Surrogate-model predictions for real and hypothetical materials (not simulated directly).

[an ML model of a dielectric-dependent hybrid + SOC] KNbO3/Ba0.5Pb0.5HfO3 on CaTiO3(001) (remark: this method failed a lab check): band offset CBM(second layer) − CBM(first layer) = 1.5 eV
[an ML model of a dielectric-dependent hybrid + SOC] β-AlGaO₃/β-Ga₂O₃ heterojunction on β-Al₀.₇₅In₀.₂₅GaO₃(001) (remark: this method failed a lab check): band offset CBM(second layer) − CBM(first layer) = -0.9 eV
[an ML model of a dielectric-dependent hybrid + SOC] SrZrO₃/PbZr₀.₅Ti₀.₅O₃ heterojunction on K₀.₅Na₀.₅Ta₀.₂₅Nb₀.₇₅O₃(001) (remark: this method failed a lab check): band offset CBM(second layer) − CBM(first layer) = -1.3 eV
[an ML model of a dielectric-dependent hybrid + SOC] K₀.₅Na₀.₅TaO₃/BiAl₀.₂₅Sc₀.₇₅O₃ heterojunction on KTaO₃(001) (remark: this method failed a lab check): band offset CBM(second layer) − CBM(first layer) = 0.5 eV
[an ML model of a dielectric-dependent hybrid + SOC] β-Al₁.₂₅In₀.₂₅Ga₀.₅O₃/β-Al₁.₅In₀.₂₅Ga₀.₂₅O₃ heterojunction on β-Al₁.₂₅Ga₀.₇₅O₃(010) (remark: this method failed a lab check): band offset CBM(second layer) − CBM(first layer) = 0.2 eV
[an ML model of a dielectric-dependent hybrid + SOC] PbSnO3/PbHf0.5Ge0.5O3 on Sr0.5Pb0.5SnO3(001) (remark: this method failed a lab check): band offset CBM(second layer) − CBM(first layer) = 0.5 eV
[an ML model of a dielectric-dependent hybrid + SOC] PbTiO₃/SrZrO₃ heterojunction on LSAT(001) (remark: this method failed a lab check): band offset CBM(second layer) − CBM(first layer) = 2.0 eV
[an ML model of a dielectric-dependent hybrid + SOC] Na₀.₅Ag₀.₅Ta₀.₅Nb₀.₅O₃/LaAlO₃ heterojunction on LaScO₃(001) (remark: this method failed a lab check): band offset CBM(second layer) − CBM(first layer) = 1.7 eV
[an ML model of a dielectric-dependent hybrid + SOC] KTa₀.₅Nb₀.₅O₃/NaTaO₃ heterojunction on BaZr₀.₅Sn₀.₅O₃(001) (remark: this method failed a lab check): band offset CBM(second layer) − CBM(first layer) = 0.5 eV
[an ML model of a dielectric-dependent hybrid + SOC] NaTaO₃/Ba₀.₅Ca₀.₅Sn₀.₇₅Ti₀.₂₅O₃ heterojunction on LSAT(001) (remark: this method failed a lab check): band offset CBM(second layer) − CBM(first layer) = 0.7 eV
[an ML model of a dielectric-dependent hybrid + SOC] SrGeO3/NaNb0.75Sb0.25O3 on KNbO3(001) (remark: this method failed a lab check): band offset CBM(second layer) − CBM(first layer) = 1.0 eV
[an ML model of a dielectric-dependent hybrid + SOC] LaGa0.25Y0.75O3/SrSnO3 on SrTiO3(001) (remark: this method failed a lab check): band offset CBM(second layer) − CBM(first layer) = -2.7 eV
[an ML model of a dielectric-dependent hybrid + SOC] Ba₀.₅Pb₀.₅Ti₀.₇₅Ge₀.₂₅O₃/SrHf₀.₅Ti₀.₅O₃ heterojunction on AgSbO₃(001) (remark: this method failed a lab check): band offset CBM(second layer) − CBM(first layer) = 1.0 eV
[an ML model of a dielectric-dependent hybrid + SOC] LaScO₃/La₀.₅Y₀.₅LuO₃ heterojunction on GdScO₃(001) (remark: this method failed a lab check): band offset CBM(second layer) − CBM(first layer) = 0.7 eV
[an ML model of a dielectric-dependent hybrid + SOC] PbSnO₃/SrHf₀.₂₅Sn₀.₇₅O₃ heterojunction on SrTiO₃(001) (remark: this method failed a lab check): band offset CBM(second layer) − CBM(first layer) = 1.3 eV
[an ML model of a dielectric-dependent hybrid + SOC] Ba₀.₅Pb₀.₅Hf₀.₂₅Sn₀.₇₅O₃/K₀.₅Na₀.₅TaO₃ heterojunction on SrSnO₃(001) (remark: this method failed a lab check): band offset CBM(second layer) − CBM(first layer) = -0.7 eV
[an ML model of a dielectric-dependent hybrid + SOC] PbHf₀.₂₅Ti₀.₇₅O₃/La₀.₅Y₀.₅ScO₃ heterojunction on SrTiO₃(001) (remark: this method failed a lab check): band offset CBM(second layer) − CBM(first layer) = 2.9 eV
[an ML model of a dielectric-dependent hybrid + SOC] β-AlIn0.5Ga0.5O3/β-Al0.5Ga1.5O3 on β-Ga2O3(010) (remark: this method failed a lab check): band offset CBM(second layer) − CBM(first layer) = 0.4 eV
[an ML model of a dielectric-dependent hybrid + SOC] BiYO₃/KTa₀.₇₅Sb₀.₂₅O₃ heterojunction on KTaO₃(001) (remark: this method failed a lab check): band offset CBM(second layer) − CBM(first layer) = -0.9 eV
[an ML model of a dielectric-dependent hybrid + SOC] PbZr0.75Ti0.25O3/Ba0.5Pb0.5Hf0.25Ge0.75O3 on KTa0.5Nb0.5O3(001) (remark: this method failed a lab check): band offset CBM(second layer) − CBM(first layer) = -0.4 eV
[an ML model of a dielectric-dependent hybrid + SOC] KTa₀.₅Nb₀.₅O₃/K₀.₅Na₀.₅SbO₃ heterojunction on Sr₀.₅Pb₀.₅ZrO₃(001) (remark: this method failed a lab check): band offset CBM(second layer) − CBM(first layer) = -1.7 eV
[an ML model of a dielectric-dependent hybrid + SOC] AgSbO₃/Sr₀.₅Ca₀.₅Hf₀.₅Sn₀.₅O₃ heterojunction on CaTiO₃(001) (remark: this method failed a lab check): band offset CBM(second layer) − CBM(first layer) = 3.9 eV
[an ML model of a dielectric-dependent hybrid + SOC] Sr0.5Pb0.5Zr0.5Sn0.5O3/KTa0.5Nb0.5O3 on BaSn0.5Ti0.5O3(001) (remark: this method failed a lab check): band offset CBM(second layer) − CBM(first layer) = -1.8 eV
[an ML model of a dielectric-dependent hybrid + SOC] SrHf0.5Sn0.5O3/Sr0.5Ca0.5HfO3 on K0.5Ag0.5NbO3(001) (remark: this method failed a lab check): band offset CBM(second layer) − CBM(first layer) = -0.2 eV
[an ML model of a dielectric-dependent hybrid + SOC] β-(Al₀.₂₅Ga₀.₇₅)₂O₃/β-(Al₀.₇₅In₀.₂₅)₂O₃ heterojunction on β-Al₀.₅Ga₁.₅O₃(2̄01) (remark: this method failed a lab check): band offset CBM(second layer) − CBM(first layer) = 0.6 eV
[an ML model of a dielectric-dependent hybrid + SOC] La0.5Bi0.5LuO3/Sr0.5Pb0.5TiO3 on YScO3(001) (remark: this method failed a lab check): band offset CBM(second layer) − CBM(first layer) = -1.3 eV
[an ML model of a dielectric-dependent hybrid + SOC] LaAl₀.₂₅Ga₀.₇₅O₃/LaScO₃ heterojunction on NdGaO₃(001) (remark: this method failed a lab check): band offset CBM(second layer) − CBM(first layer) = 0.4 eV
[an ML model of a dielectric-dependent hybrid + SOC] AgNbO₃/KSbO₃ heterojunction on K₀.₅Na₀.₅TaO₃(001) (remark: this method failed a lab check): band offset CBM(second layer) − CBM(first layer) = -1.8 eV
[an ML model of a dielectric-dependent hybrid + SOC] PbTiO₃/AgSbO₃ heterojunction on NdGaO₃(001) (remark: this method failed a lab check): band offset CBM(second layer) − CBM(first layer) = -1.9 eV
[an ML model of a dielectric-dependent hybrid + SOC] β-Ga₂O₃/β-(Al₀.₇₅In₀.₂₅)₂O₃ heterojunction on β-AlGaO₃(001) (remark: this method failed a lab check): band offset CBM(second layer) − CBM(first layer) = 0.8 eV
[an ML model of a dielectric-dependent hybrid + SOC] β-Al₁.₅In₀.₂₅Ga₀.₂₅O₃/β-Al₀.₅In₀.₂₅Ga₁.₂₅O₃ heterojunction on β-Al₀.₂₅In₀.₂₅Ga₁.₅O₃(010) (remark: this method failed a lab check): band offset CBM(second layer) − CBM(first layer) = -0.7 eV
[an ML model of a dielectric-dependent hybrid + SOC] β-Al₀.₅In₀.₂₅Ga₁.₂₅O₃/β-Al₀.₇₅In₀.₂₅GaO₃ heterojunction on β-In₀.₂₅Ga₁.₇₅O₃(2̄01) (remark: this method failed a lab check): band offset CBM(second layer) − CBM(first layer) = 0.2 eV